Predictions of a model fitted to DFT for real and hypothetical materials.

When MgSnSiO5 [I-42m] is calculated with ML-r²SCAN, the vibrational free energy at 298 K is 61 meV/atom.
When Sr3Ga4O9 [Cmm2] is calculated with ML-r²SCAN, the vibrational free energy at 298 K is 29 meV/atom.
When TmTaO3 [Pnma] is calculated with ML-r2SCAN+U, the vibrational free energy at 298 K is 29 meV/atom.
We ran ML-r²SCAN on Ac2YScV4O16 [I-4m2] and found that its vibrational free energy at 298 K is 40 meV/atom.